- Ba₂MgN₂ (space group #139): ML-r²SCAN αV/3 at 300 K 14.9 ×10⁻⁶ K⁻¹
- amorphous 97SiO₂–3SrO (mol%): ML-r2SCAN+rVV10 (remark: a learned potential made the glass) ΔEf -2.99 eV/atom
- Ho(TeO₃)Cl(001) slab (space group #62), from the bulk band edges: ML-r²SCAN (remark: 4f levels left out) VBM depth below vacuum 7.32 eV
- LaAu(CO₃)₂ (space group #15): ML-r²SCAN effective mass of electrons 1.54 m_0
- amorphous Ge50Ag50 oxide: ML-r2SCAN+rVV10 (remark: a learned potential made the glass) mass per unit volume 5.87 g cm⁻³
- Na₂SrVIrClO₈ (space group #149): ML-HSE06 estimated band gap Eg 1.69 eV
- Y₆Tm₉Co₈Si₁₅ (space group #25): ML-r²SCAN plasma frequency ωp 1.68 eV
- Cs₁₂SrHg₁₁Sb₁₂Te₃₆ (space group #8): ML-HSEsol estimated band gap Eg 1.06 eV
- Sm₂TiMn₃Ge₄(101) slab (space group #6): ML-r²SCAN surface formation energy 1.33 J/m²
- As₂Hf₂Pt₃ (space group #166): ML-r²SCAN ΔEf -0.84 eV/atom
- monolayer SnS on NbS2: ML-r2SCAN+rVV10 with HSE06 band edges (remark: this method failed a lab check) electron injection barrier 1.88 eV
- CaIr₃Ga₄ (space group #123): ML-r²SCAN plasma frequency ωp 4.76 eV